# Estimates from a network trained on simulations for possibly hypothetical materials

ML-DD-RSH-CAM predicts that Pd on Zr's site in Lu2ZrO5 (space group Cmcm) (remark: further charges may be stable) has a (+1/0) charge transition level above the VBM of 1.8 eV.
ML-r2SCAN+rVV10 with HSE06 band edges gives the Cd (0001)–MoSi2N4 monolayer interface (remark: this method failed a lab check) a Schottky barrier to the conduction band of 0.1 eV.
ML-r2SCAN+rVV10 gives rhombohedral ScCl3 (space group #148) (remark: without LO-TO splitting) a highest optical phonon frequency at Γ of 359 cm^-1.
ML-HSE06 predicts that orthorhombic BaAg2MnSe4 (space group #23) has an estimated bandgap of 0.0 eV.
ML-r2SCAN predicts that tetragonal La14AlSn (space group #123) has an E_f of -0.2 eV atom⁻¹.
ML-r2SCAN+rVV10 predicts that a-(HfO2)0.964(Ta2O5)0.021(Y2O3)0.016 (remark: a learned potential made the glass) has a mass density (ρ) of 9.4 g/cm^3.
ML-r2SCAN+rVV10 gives a-(ZnO)0.39(SiO2)0.35(SnO2)0.26 (remark: a learned potential made the glass) a mass density (ρ) of 4.6 g/cm^3.
ML-r2SCAN+rVV10 with HSE06 band edges gives aluminum on the antimony site (Al_Sb) in cubic AlSb (remark: further charges may be stable) a (0/−1) charge transition level above the VBM of 0.4 eV.
ML-r2SCAN+rVV10 with HSE06 band edges predicts that cubic C (100) contacted by cubic Pb (111) (remark: this method failed a lab check) has a Schottky barrier to the conduction band of 4.4 eV.
an ML model of the study of adsorption in HSE06 (starting from r2SCAN's structures) predicts that the (110) facet of cubic Ba3SbN (space group #221) has a H adsorption energy (HSE06) of -0.4 eV.
ML-r2SCAN+rVV10 with HSE06 band edges gives a film of Sn (100) on GeO2 (110) (rutile type) a Schottky barrier to the conduction band of 0.5 eV.
ML-r2SCAN gives the (111) surface of PdPtTe4 (space group P2/m) a surface energy per unit area of 0.4 J m⁻².